Surrogate-model predictions for known or invented materials (not simulated directly).

When MgZrIn2 [I4/mmm] is calculated with ML-DFT-r2SCAN, the shear modulus is 49 GPa. We ran ML-r²SCAN+rVV10 on Ca4SiTe2 [I-42d] and found that its shear modulus is 24.8 GPa. When Re2Os3C [P63/mmc] is calculated with ML-DFT-r2SCAN, the shear modulus is 249 GPa. When BaSr3Pa8P16 [I-42d] is calculated with ML-DFT-r2SCAN, the shear modulus is 46.1 GPa. When Ca4Pd3C5 [C2/m] is calculated with ML-DFT-r2SCAN, the shear modulus is 30.8 GPa. We ran ML-DFT-PBEsol on ZrTi5N5 [P1] and found that its shear modulus is 146 GPa. We ran ML-DFT-r2SCAN on Na4Mn5O12 [C2] and found that its shear modulus is 45.6 GPa. When PrCu2Ga2 [I4/mmm] is calculated with ML-DFT-r2SCAN, the shear modulus is 40.9 GPa. We ran ML-DFT-r2SCAN on C8H7O9Tb [P-1] and found that its shear modulus is 18.2 GPa. When Mg9Nb2Sn [P4/mmm] is calculated with ML-DFT-r2SCAN, the shear modulus is 38.2 GPa. When MgAl2CdGa2Te8 [P21212] is calculated with ML-DFT-r2SCAN, the shear modulus is 16.9 GPa. We ran ML-DFT-r2SCAN on Ni6ZnSi [P4/mmm] and found that its shear modulus is 94 GPa. We ran ML-DFT-r2SCAN on Gd3Sc3Fe3Sn2Ge4 [C2/m] and found that its shear modulus is 54 GPa. When TaNbSb [Pnnm] is calculated with ML-DFT-r2SCAN, the shear modulus is 61 GPa. We ran ML-DFT-PBEsol on Sc7In2Bi2Sb2P [P-3m1] and found that its shear modulus is 36.6 GPa. When Cs2Sn2Se5 [C2/c] is calculated with ML-r²SCAN+rVV10, the shear modulus is 8.2 GPa.